formula  space group  case  method  remark  result
amorphous Te52Ti43La5 oxide  -  -  ML-r2SCAN with HSE06's shift  a learned potential made the glass; this method failed a lab check  estimated Tauc gap energy ET 3.64 eV
BaSrZrTiN4  P4mm  at 300 K  ML-r2SCAN  -  lattice thermal conductivity κ_pure of isotopically pure material 5.7 W/(m K)
Li5NI2  Immm, No. 71  -  ML-r2SCAN  -  modulus of rigidity (G) 14.0 GPa
ordered Ge0.1875Si0.8125  P1, No. 1  aluminum-for-germanium substitution (AlGe)  ML-r2SCAN with HSE06 band edges  further charges may be stable  acceptor ionization energy (0/−) 0.02 eV
VAl3 (vanadium trialuminide)  I4/mmm, No. 139  -  ML-r2SCAN, quasi-harmonic to first order  -  r²SCAN orientation-averaged coefficient of linear thermal expansion at 300 K 9.3 ×10⁻⁶ K⁻¹
Zr3Cr–amorphous HfSiO4 interface  -  -  ML-r2SCAN  a learned potential made the glass  unrelaxed interfacial separation energy per unit area 2.81 J m-2
crystalline Zr3AlN4–amorphous Al2O3 interface, interfacial oxygen 4.5 nm⁻²  -  -  ML-r2SCAN  a learned potential made the glass; this method failed a lab check  effective workfunction Φ_eff 4.09 eV
(10-11) C14 Laves phase TmTc2 surface  -  -  ML-r2SCAN  -  E_vac − EF 3.14 eV
MgSi–amorphous HfO2 interface, interfacial oxygen 7 nm⁻²  -  -  ML-r2SCAN  a learned potential made the glass  unrelaxed interfacial separation energy per unit area 3.50 J m-2
amorphous 60.1SiO2-28Al2O3-11.9Ta2O5 (mol%)  -  -  ML-HSE06  a learned potential made the glass  estimated band gap (tail states included) 5.06 eV
Ga(010)/single-layer BiOI contact  -  -  ML-r2SCAN+rVV10 with HSE06 band edges  this method failed a lab check  electron barrier height -0.36 eV
Sb (elemental antimony)  R-3m, No. 166  single hafnium impurity atom  ML-r2SCAN+rVV10  -  solution energy E_sol (elemental solute reference) 0.71 eV
KNbO3/Ba0.5Sr0.5TiO3 on KTa0.75Nb0.25O3(001)  -  -  an ML model of a dielectric-dependent hybrid with spin–orbit coupling  this method failed a lab check  band offset CBM(Ba0.5Sr0.5TiO3) − CBM(KNbO3) 0.54 eV
ordered Al0.5Ga0.5Se  Cmmm, No. 65  Se_i diffusion, path: the easiest  ML-HSE06 on a learned potential's paths  -  migration barrier 0.60 eV
TaN(110)/single-layer BiOCl contact  -  -  ML-r2SCAN+rVV10 with HSE06 band edges  this method failed a lab check  electron barrier height -0.07 eV
ZrRu on ZnO(10-10)  -  -  ML-r2SCAN  -  energy per unit interface area -1.27 J m-2
Pd(110)/single-layer WSi2N4 contact  -  -  ML-r2SCAN+rVV10 with HSE06 band edges  this method failed a lab check  electron barrier height 1.00 eV
(01-14) YMg2Ga3 surface  P-3m1, No. 164  -  ML-r2SCAN  -  E_vac − EF 3.80 eV
ScAl3Ge6Mo3  Amm2, No. 38  -  ML-r2SCAN  -  Drude plasma energy ħΩ_p 1.92 eV
Ca3Ti3Mn2O12  Pm, No. 6  -  ML-r2SCAN+U  -  electron band mass 1.63 m_0
amorphous La43Sb25Se32  -  -  ML-r2SCAN with HSE06's shift  a learned potential made the glass; this method failed a lab check  estimated Tauc gap energy ET 1.73 eV
Ga0.125In0.875As/In0.5625Ga0.4375As0.875Sb0.125 heterostructure, (001) orientation, at the in-plane lattice constant of GaSb  -  -  ML-HSE06 with spin–orbit coupling  this method failed a lab check  band offset VBM(In0.875Ga0.125As) − VBM(In0.5625Ga0.4375As0.875Sb0.125) -0.18 eV
Sb(0001) on NiGe(210) (MnP structure)  -  -  ML-r2SCAN+rVV10  this method failed a lab check  ideal work of separation 0.95 J m-2
CuAu(101)/HfO2(110) (polar orthorhombic hafnia type) stack  -  -  ML-r2SCAN+rVV10  this method failed a lab check  ideal work of separation 1.24 J m-2